These calculated values have been blurred a little, so none is exact

monoclinic HfO2 [P21/c], C_O substitution next to Ca in place of one Hf atom
functional: approximate HSE06
remark: the host may rearrange around C_O–Ca_Hf(+1)
transition level above valence band (+2/+1): 3.43 eV